Estimated by a model fitted to DFT

| crystal | functional | remark | ideal work of separation [J/m2] |
|---|---|---|---|
| tetragonal MoSi2(001) on a tetragonal K2UO4(001) substrate | ML-predicted r2SCAN+rVV10 | this method failed a lab check: work of separation | 0.4 |
| B-ended aluminium diboride-type TaB2(0001) covered by Pt3Sn(111) | ML-predicted r2SCAN+rVV10 | this method has passed no lab check, and failed one on pairs that react | 2.67 |
| orthorhombic ZrSi2(010) on an orthorhombic CaTiO3(010) substrate | ML-predicted r2SCAN+rVV10 | this method failed a lab check: work of separation | 3.02 |
| Sr-ended orthorhombic perovskite-type SrZrO3(010) covered by TiAl(101) | ML-predicted r2SCAN+rVV10 | this method failed a lab check: a work of adhesion's change between two substrates | 1.09 |
| hexagonal V2AlC(10-10) on a cubic Li(110) substrate | ML-predicted r2SCAN+rVV10 | - | 1.63 |
| hexagonal BN(0001) on a monoclinic Sc2Si2O7(110) substrate | ML-predicted r2SCAN+rVV10 | - | 0.31 |
| hexagonal CdBr2(0001) on an orthorhombic SrGd2O4(001) substrate | ML-predicted r2SCAN+rVV10 | - | 0.26 |
| cubic Ni3Si(100) on a trigonal SrMg2Bi2(0001) substrate | ML-predicted r2SCAN+rVV10 | this method failed a lab check: work of separation | 2.2 |
| rhombohedral FeBO3(10-14) on an orthorhombic Al2TiO5(010) substrate | ML-predicted r2SCAN+rVV10 | - | 0.81 |
| orthorhombic ZnSiN2(010) on a cubic Ar(110) substrate | ML-predicted r2SCAN+rVV10 | - | 0.13 |
| hexagonal Ti3Al(0001) on an orthorhombic Pd3Te2(021) substrate | ML-predicted r2SCAN+rVV10 | - | 3.51 |
| R-3m Y2C(0001) on P42/mnm TiO2(100) | ML-predicted r2SCAN+rVV10 | this method failed a lab check: work of separation | 2.53 |
| monoclinic TaSb2(001) on a rhombohedral BaTiF6(01-12) substrate | ML-predicted r2SCAN+rVV10 | this method failed a lab check: work of separation | 0.96 |
| cubic ZrMo2(110) on a cubic TmIn3(100) substrate | ML-predicted r2SCAN+rVV10 | - | 3.3 |
| hexagonal WC(11-20) on a cubic NiAl(110) substrate | ML-predicted r2SCAN+rVV10 | - | 3.67 |
| cubic TmIn3(100) on a cubic Na(100) substrate | ML-predicted r2SCAN+rVV10 | - | 1.08 |
| Sr-ended cubic perovskite-type SrMoO3(001) covered by Sn(100) | ML-predicted r2SCAN+rVV10 | this method has passed no lab check, and failed one on pairs that react | 0.99 |
| FeSi-type RhSi(001) covered by Ni(001) | ML-predicted r2SCAN+rVV10 | this method has passed no lab check, and failed one on pairs that react | 3.79 |
| orthorhombic BaI2(001) on a tetragonal BaTiO3(210) substrate | ML-predicted r2SCAN+rVV10 | - | 0.99 |
| cubic ScPt3(110) on an orthorhombic Ag2GeO3(001) substrate | ML-predicted r2SCAN+rVV10 | this method failed a lab check: work of separation | 2.65 |
| Pm-3m Cu3Au(100) on Ima2 Ca2Al2O5(110) | ML-predicted r2SCAN+rVV10 | this method failed a lab check: work of separation | 1.29 |
| R-3m PtCoO2(01-12) on P63/mmc Mg(0001) | ML-predicted r2SCAN+rVV10 | - | 2.58 |
| trigonal CaMg2Bi2(0001) on a cubic BeTe(110) substrate | ML-predicted r2SCAN+rVV10 | - | 0.47 |
| tetragonal CuAl2(110) on a cubic Cs2TeCl6(111) substrate | ML-predicted r2SCAN+rVV10 | this method failed a lab check: work of separation | 0.47 |